README: all listed values are machine-learned estimates of what the stated method would give and should not be cited as calculations or measurements. Some random noise has been added.

The dopant segregation energy that ML-r²SCAN assigns to interstitial vanadium at the interface that SiGe(110) forms with Al (fcc) (remark: an idealized interface) is -3.1 eV.
The ML-r²SCAN dopant segregation energy for an extra H atom between lattice sites at the interface of NiZn (relaxed from COD 1538139) on Si(100) (remark: an idealized interface) is -1.1 eV.
For the segregation energy (energy change on moving the dopant from inside the semiconductor to its most stable interface site) of the Ag interstitial at the Ge(100) face beneath a layer of AuCu (relaxed from COD 9004223) (remark: an idealized interface), ML-r²SCAN yields -1.66 eV.
With the ML-r²SCAN functional, the minimum segregation energy (interface minus semiconductor interior, at the most favourable site) for the Sn-on-Si substitution at the interface that SiGe(100) forms with ScIn3 (remark: an idealized interface) works out to about -0.39 eV.
Going by ML-r²SCAN, the interfacial segregation energy for the Ge_Si substitutional defect at the interface of Si(111) with an overlayer of Ti3Ga (remark: an idealized interface) should be 0.15 eV.
The short answer is that the ML-r²SCAN interfacial segregation energy (energy at the preferred interface site, taking the semiconductor interior as zero) for Pd at an interstitial site at an interface site in the TaC (rock salt)/SiGe(100) stack (remark: an idealized interface) is -1.9 eV.
[ML-r²SCAN] The segregation energy per dopant atom for the WSi2/Si(100) heterointerface hosting an interstitial Li atom (remark: an idealized interface) is -0.7 eV.
Result for an interface between TiAl2 (relaxed from COD 1528043) and Si(100) containing the vanadium interstitial (remark: an idealized interface), ML-r²SCAN level, best-site segregation energy: -2.2 eV.
When Al on Si(111) with a substitutional N atom at the interface (remark: an idealized interface) is treated with ML-r²SCAN, the segregation energy (minimum dopant energy over interface sites minus its energy within the semiconductor) is -1.6 eV.
The ML-r²SCAN functional places the interfacial segregation energy for the TaB2/Si(100) interface with interstitial Ta (remark: an idealized interface) at about -2.90 eV.
Density functional theory with ML-r²SCAN puts the energy of segregation (dopant at the optimal interface site minus dopant in the semiconductor) for an extra Ta atom between lattice sites in the interfacial region of ZrGe2/SiGe(100) (remark: an idealized interface) at about -1.60 eV.
This section concerns the V/Si(110) heterointerface hosting a single N atom replacing Si (remark: an idealized interface), whose segregation energy per dopant atom in ML-r²SCAN is -3.20 eV.
This section concerns an extra Ta atom between lattice sites placed at the YIn-on-Si(111) interface (remark: an idealized interface), whose segregation energy per atom (most stable interface position minus a position inside the semiconductor) in ML-r²SCAN is -1.8 eV.
In ML-r²SCAN, the energy of segregation (dopant at the optimal interface site minus dopant in the semiconductor) associated with the Ca/Si(100) interface with F at an interstitial site (remark: an idealized interface) is -4.40 eV.
Within the ML-r²SCAN approximation, the segregation energy for the Nb_i defect sitting between the Mo3Si film and the Ge(110) surface (remark: an idealized interface) takes the value about -3.3 eV.
Note on an interface between Cr3Ga and Si(111) containing the Bi_Si substitutional defect (remark: an idealized interface): dopant segregation energy (best interface site relative to the semiconductor interior, negative if the interface is preferred) with ML-r²SCAN is -0.53 eV.
